Estimated by a model fitted to DFT

Task: estimate the ML-hybrid DFT (HSE06) result for oxygen on the hafnium site adjacent to silver incorporated on the hafnium sublattice in monoclinic hafnia [No. 14] (remark: shallow levels aren't counted).
Answer: trap level E_t − E_v (−1/−2) 1.93 eV